Predictions of a model fitted to DFT (not calculations):

amorphous aluminum silicon titanium oxide (Si/(Al+Si+Ti) = 0.18, Ti/(Al+Si+Ti) = 0.05) by ML-r2SCAN (remark: a learned potential made the glass) → energy of formation -3.08 eV atom⁻¹
amorphous Ge94Al6 oxynitride with 6% N by ML-r2SCAN (remark: a learned potential made the glass) → energy of formation -2.05 eV atom⁻¹
amorphous lanthanum gallium silicon oxide (Ga/(La+Ga+Si) = 0.43, Si/(La+Ga+Si) = 0.08) by ML-r2SCAN (remark: a learned potential made the glass) → energy of formation -3.04 eV atom⁻¹
a-Ga-Al-O (cation ratio Ga:Al = 79:21) by ML-r2SCAN (remark: a learned potential made the glass) → energy of formation -2.43 eV atom⁻¹
amorphous silicon magnesium yttrium oxide (Mg/(Si+Mg+Y) = 0.07, Y/(Si+Mg+Y) = 0.03) by ML-r2SCAN (remark: a learned potential made the glass) → energy of formation -2.93 eV atom⁻¹
amorphous magnesium silicon lanthanum oxide (Si/(Mg+Si+La) = 0.32, La/(Mg+Si+La) = 0.29) by ML-r2SCAN (remark: a learned potential made the glass) → energy of formation -3.20 eV atom⁻¹
a-SiLaAlON (26.6 at.% Si, 10.8 at.% La, 1.2 at.% Al, 42.4 at.% O and 19.1 at.% N) by ML-r2SCAN (remark: a learned potential made the glass) → energy of formation -2.54 eV atom⁻¹
a-SiMgON (21.4 at.% Si, 19 at.% Mg, 55.5 at.% O and 4.2 at.% N) by ML-r2SCAN (remark: a learned potential made the glass) → energy of formation -2.78 eV atom⁻¹
amorphous silicon magnesium titanium oxide (Mg/(Si+Mg+Ti) = 0.29, Ti/(Si+Mg+Ti) = 0.03) by ML-r2SCAN (remark: a learned potential made the glass) → energy of formation -2.92 eV atom⁻¹
amorphous Sb30Se36Te34 by ML-r²SCAN+D3 (remark: a learned potential made the glass) → energy of formation -0.06 eV atom⁻¹
amorphous Si61Ta29La10 oxide by ML-r2SCAN (remark: a learned potential made the glass) → energy of formation -3.01 eV atom⁻¹
a-Ga–Si–S (40 at.% Ga, 26 at.% Si and 34 at.% S) by ML-r²SCAN+D3 (remark: a learned potential made the glass) → energy of formation -0.40 eV atom⁻¹